{"compound": "tetragonal Hf2Bi2O5Se2", "space_group": "I4/mmm", "method": "ML-hybrid DFT (HSE06)", "estimated band gap [eV]": 1.52}
{"compound": "NaDyTe2", "space_group": "R-3m", "system": "(0001) surface, from the bulk band edges", "method": "ML-r2SCAN+rVV10", "remark": "4f levels left out", "ionisation energy [eV]": 3.16}